Machine-learning estimates, not calculations

compound & method & remark & interfacial work of separation [J m-2] \\
\hline
tetragonal CuGaSe$_{2}$(110) on top of trigonal Pr$_{2}$O$_{2}$Se(0001) & surrogate r2SCAN+rVV10 & - & 0.7 \\
Fm-3m BaF2(111) on F-43m AlP(110) & surrogate r2SCAN+rVV10 & - & 1.09 \\
tetragonal MoSi$_{2}$(001) on top of cubic LaMg$_{2}$(100) & surrogate r2SCAN+rVV10 & - & 2.91 \\
half-Heusler ZrCoBi(110) on top of monoclinic HfS$_{3}$(001) & surrogate r2SCAN+rVV10 & - & 1.26 \\
palmierite-type Ba$_{3}$P$_{2}$O$_{8}$(0001) on top of rhombohedral MgPdF$_{6}$(0001) & surrogate r2SCAN+rVV10 & - & 0.79 \\
bcc Ta(100) on top of orthorhombic ZnSiN$_{2}$(010) & surrogate r2SCAN+rVV10 & this method failed a lab check: work of separation & 3.14 \\
hexagonal Pd$_{2}$Si(10-10) on top of hexagonal C(0001) & surrogate r2SCAN+rVV10 & - & 0.48 \\
C2/m Al2O3(100) on C2/c Ta2O5(100) & surrogate r2SCAN+rVV10 & - & 1.2 \\